ML-r2SCAN predicts that the Sb impurity in Pd at T = 450 K has a Gibbs energy of GB segregation of -0.40 eV.
ML-r2SCAN gives the K impurity in Ni at T = 400 K a Gibbs energy of GB segregation of -2.03 eV.
ML-r2SCAN gives the Co impurity in Ti at T = 600 K a Gibbs energy of GB segregation of -0.66 eV.
ML-r2SCAN gives the Zr impurity in Co at T = 550 K a Gibbs energy of GB segregation of -1.00 eV.
ML-r2SCAN gives the P impurity in Al at T = 850 K a Gibbs energy of GB segregation of -0.56 eV.
ML-r2SCAN gives the Bi impurity in W at T = 400 K a Gibbs energy of GB segregation of -2.30 eV.
ML-r2SCAN predicts that Bi in Cu at 500 K has a Gibbs energy of GB segregation of -1.04 eV.
ML-r2SCAN gives Ge in Pd at 600 K a Gibbs energy of GB segregation of -0.60 eV.